Estimates, from a fitted model

# ML-estimated work function [eV]; ML-estimated Young's modulus E [GPa]
C$_{2}$Yb$_{3}$: 2.49, 85
ClCoNaO$_{6}$Sr: 4.54, 65
RuSi$_{2}$: 4.96, 274
FInTe: 4.95, 37.3
Ti$_{0.9}$Zr$_{0.1}$B$_{2}$: 4.51, 558
Eu$_{2}$SSe: 2.95, 80
HgTeMo3Se6: 5.07, 69
Sn$_{0.0964}$Ge$_{1.8316}$Sb$_{1.82}$Te$_{4.64}$Pb$_{0.613}$: 4.85, 49.8
As$_{2}$BK$_{3}$: 2.94, 19.7
Ga6KRb2W: 2.29, 54
BaIn$_{2}$Pb$_{2}$S$_{6}$: 4.53, 61
Ag$_{1.8905}$Cu$_{0.0995}$Te: 4.90, 35.9
Bi$_{3}$S$_{3.2}$Se$_{0.8}$ (R-3m): 5.00, 50.1
Hf$_{3}$MnP: 3.83, 215
As2Se2O: 5.08, 31.3
F$_{6}$I$_{2}$SbSe: 5.83, 17.2